# Approximate values from a learned model

When TbK₃Br₆ (space group R3̄) (at 300 K) is calculated with ML-r2SCAN+rVV10, the median group speed of heat-conducting phonon modes is 1.27 km s⁻¹.
When CsAcO2 (space group R-3m) (at 300 K) is calculated with ML-r2SCAN, the median group speed of heat-conducting phonon modes is 1.98 km s⁻¹.
We ran ML-r2SCAN on C₈H₁₁BO₄ (space group P1̄) (at 300 K) and found that its median group speed of heat-conducting phonon modes is 2.58 km s⁻¹.
We ran ML-r2SCAN on Er₂Ge₂O₇ (space group Fd3̄m) (at 300 K) and found that its median group speed of heat-conducting phonon modes is 3.49 km s⁻¹.
We ran ML-r2SCAN+U on Co₂TeS₃F₂ (space group Pnma) (at 300 K) and found that its median group speed of heat-conducting phonon modes is 2.45 km s⁻¹.
When YbKO₂ (space group R3̄m) (at 300 K) is calculated with ML-r2SCAN, the median group speed of heat-conducting phonon modes is 2.53 km s⁻¹.
We ran ML-r2SCAN on PbGe(VO4)2 (space group C2/c) (at 300 K) and found that its median group speed of heat-conducting phonon modes is 1.94 km s⁻¹.
When IrC2N4H2 (space group Pnnm) (at 300 K) is calculated with ML-r2SCAN, the median group speed of heat-conducting phonon modes is 2.68 km s⁻¹.
When Ba₂VO₉Se₂ (space group C2/c) (at 300 K) is calculated with ML-r2SCAN+U, the median group speed of heat-conducting phonon modes is 1.98 km s⁻¹.
We ran ML-r2SCAN+rVV10 on ZrSr₅Se₇O (space group Cmcm) (at 300 K) and found that its median group speed of heat-conducting phonon modes is 1.82 km s⁻¹.
When ordered Mg₀.₇₅Cd₀.₂₅S (space group Pmn2₁) (at 300 K) is calculated with ML-r2SCAN, the median group speed of heat-conducting phonon modes is 2.45 km s⁻¹.
When Mg8B5N10Cl (space group Imma) (at 300 K) is calculated with ML-r2SCAN, the median group speed of heat-conducting phonon modes is 3.50 km s⁻¹.
When Sc₂ZnO₄ (space group Imma) (at 300 K) is calculated with ML-r2SCAN, the median group speed of heat-conducting phonon modes is 3.82 km s⁻¹.
We ran ML-r2SCAN on CuNdS₂ (space group P2₁/c) (at 300 K) and found that its median group speed of heat-conducting phonon modes is 2.48 km s⁻¹.
We ran ML-r2SCAN on AlMgPS (space group R3m) (at 300 K) and found that its median group speed of heat-conducting phonon modes is 3.73 km s⁻¹.
We ran ML-r2SCAN on La₄H₄Se₃N₂Cl₄ (space group R3) (at 300 K) and found that its median group speed of heat-conducting phonon modes is 1.79 km s⁻¹.
When SrY2O4 (space group Fd-3m) (at 300 K) is calculated with ML-r2SCAN, the median group speed of heat-conducting phonon modes is 3.06 km s⁻¹.
When Sc₅AgO₈ (space group F4̄3m) (at 300 K) is calculated with ML-r2SCAN, the median group speed of heat-conducting phonon modes is 2.82 km s⁻¹.
We ran ML-r2SCAN+rVV10 on ordered Ge₀.₅Si₀.₅S₂ (space group P2₁/c) (at 300 K) and found that its median group speed of heat-conducting phonon modes is 2.28 km s⁻¹.
We ran ML-r2SCAN on In₆ZrYNO₁₂ (space group P3̄m1) (at 300 K) and found that its median group speed of heat-conducting phonon modes is 2.88 km s⁻¹.
We ran ML-r2SCAN on NaSe2 (space group R-3c) (at 300 K) and found that its median group speed of heat-conducting phonon modes is 1.44 km s⁻¹.
We ran ML-r2SCAN on Ga₃Sr₃SbGe₂O₁₄ (space group P321) (at 300 K) and found that its median group speed of heat-conducting phonon modes is 2.41 km s⁻¹.
We ran ML-r2SCAN+U on TmFeTeO₆ (space group P4₂nm) (at 300 K) and found that its median group speed of heat-conducting phonon modes is 3.13 km s⁻¹.
We ran ML-r2SCAN on AlInAg₂Se₂S₂ (space group P1) (at 300 K) and found that its median group speed of heat-conducting phonon modes is 1.43 km s⁻¹.